Estimates from a network trained on simulations for known or invented materials (not simulated directly)

compound, theory, interface energy per unit area [J/m²]
Si(110) with a FeGe overlayer, ML-r2SCAN, 1.30
RhSi on O-terminated diamond(110), ML-r2SCAN, -0.54
AlP(001) with a Ti3Ir overlayer, ML-r2SCAN, 0.22
Ca on BeTe(110), ML-r2SCAN, -3.02
InP(001) with a LaSi2 overlayer, ML-r2SCAN, -0.35
β-Ga2O3(-201) with an ErAu overlayer, ML-r2SCAN, -4.34
"Si(111) with a Fe5Si3 overlayer, with Mg segregated at the interface", ML-r2SCAN, 1.20
InAlAs2(110) with a NbPt2 overlayer, ML-r2SCAN, 0.85
Ge(111) with a LaH2 overlayer, ML-r2SCAN, -0.29
Cd2SeTe(001) with a CoSi2 overlayer, ML-r2SCAN, 1.58
HfPt3 on Ge(001), ML-r2SCAN, 0.97
RhPb2 on CdZnTe2(110), ML-r2SCAN, 0.43